{"formula": "Au (gold)", "case": "Ta at infinite dilution", "xc": "ML-r2SCAN", "solution energy relative to the elemental solute [eV]": 0.4}
{"formula": "monolayer arsenene/Mg(0001) interface", "xc": "ML-r2SCAN+rVV10", "energy per unit area to separate the interface into unrelaxed slabs [J/m2]": 0.5}
{"formula": "BiRhSr3", "sg": "C2/m", "xc": "ML-r2SCAN", "formation energy from the elements [eV atom⁻¹]": -0.6}
{"formula": "CaCu4Au", "sg": "Cmmm", "case": "neutral Cu vacancy, Cu-rich", "xc": "ML-r2SCAN", "formation energy E_f [eV]": 0.8}
{"formula": "HfRbSe2F", "sg": "P21/m", "xc": "ML-r2SCAN+rVV10", "electron band mass [m_0]": 0.7}
{"formula": "a-Mg-Sr-Y-O (cation ratio Mg:Sr:Y = 49:37:14)", "xc": "ML-r2SCAN", "remark": "a learned potential made the glass", "predicted Eg including tail states [eV]": 3.3}
{"formula": "La2InZn3Al4", "sg": "P3m1", "xc": "ML-r2SCAN", "compression modulus [GPa]": 73}
{"formula": "Au4NiFe", "sg": "Cmmm", "xc": "ML-r2SCAN", "ωp [eV]": 5.6}
{"formula": "HfCrGa2Ge3Mo3", "sg": "F-43m", "xc": "ML-r2SCAN", "predicted VBM–CBM gap [eV]": 0.0}
{"formula": "Sn4Au3Ba2P", "sg": "P-4m2", "xc": "ML-r2SCAN", "formation energy from the elements [eV atom⁻¹]": -0.6}
{"formula": "4H-SiC channel with a Mg0.8Nb0.2O1.3 dielectric", "xc": "ML-r2SCAN with hybrid band edges", "remark": "a learned potential made the glass; this method failed a lab check", "conduction band offset (barrier for electrons) [eV]": 0.0}
{"formula": "TaNa3RbAs3Br24", "sg": "F-43m", "xc": "ML-HSE06", "predicted VBM–CBM gap [eV]": 1.2}